{"compound": "Tm2Lu2Nb3Co3As4", "space_group": "P4mm", "method": "ML-r2SCAN meta-GGA", "interband part of Im ε(ω) at a photon energy of 3 eV": 15.6}
{"compound": "tetragonal Sr2Pt3GaCu4", "space_group": "No. 115", "method": "ML-r2SCAN meta-GGA", "interband part of Im ε(ω) at a photon energy of 3 eV": 10.1}
{"compound": "cubic Sm3Zn2Si3Sn6Rh", "space_group": "No. 217", "method": "ML-r2SCAN meta-GGA", "interband part of Im ε(ω) at a photon energy of 3 eV": 18.8}
{"compound": "orthorhombic Yb7Au5Br2", "space_group": "No. 71", "method": "ML-r2SCAN meta-GGA", "interband part of Im ε(ω) at a photon energy of 3 eV": 5.84}